| Compound | Symmetry | Method | Room-temperature resistivity [uOhm cm] |
|---|---|---|---|
| rhombohedral Zn2VAlLa2 | R-3m, no. 166 | ML-DFT-r2SCAN | 123 |
| monoclinic Au9Ag3La | C2/m, no. 12 | ML-DFT-r2SCAN | 19 |
| hexagonal Zn5Sr | P6/mmm, no. 191 | ML-DFT-r2SCAN | 16 |
| monoclinic Sc5GeS5 | C2/m, no. 12 | ML-DFT-r2SCAN | 26 |
| tetragonal Ta5SeS | I4mm, no. 107 | ML-DFT-PBEsol | 32 |
| rhombohedral YSm5N4 | R-3m, no. 166 | ML-DFT-r2SCAN | 51 |
| orthorhombic BeAu5VSb3 | Fmmm, no. 69 | ML-DFT-r2SCAN | 56 |
| monoclinic Sn7Mg | P21/c, no. 14 | ML-DFT-r2SCAN | 31 |
| orthorhombic Ir4Mg3Ge4 | Immm, no. 71 | ML-DFT-r2SCAN | 49 |
| orthorhombic Ba4Ni4La3 | Immm, no. 71 | ML-DFT-r2SCAN | 138 |
| ZrTiRh6 | Imm2 | ML-DFT-r2SCAN | 17 |
| hexagonal GaY2P2 | P63/mmc, no. 194 | ML-DFT-r2SCAN | 35 |
| tetragonal PdHf2H2 | I422, no. 97 | ML-DFT-r2SCAN | 37 |
| rhombohedral Ti2Zr2N | R-3m, no. 166 | ML-DFT-r2SCAN | 73 |
| Fe6RhPt | P4/mmm | ML-DFT-PBEsol | 6 |
| orthorhombic Zn2RhSr3 | Pnma, no. 62 | ML-PBEsol + SOC | 73 |